## F6Hg2PdRb (I4/mmm)
ML-r2SCAN results
CBM effective mass: 1.57 m_0